Task: estimate the ML-r2SCAN meta-GGA result for BaGa2Rh4 (P4_2/mnm).
Answer: G 48.0 GPa

Q: What does ML-r2SCAN meta-GGA give for CoO3SnTi2Zr5 (P6_3/mcm)?
A: The G is 79 GPa.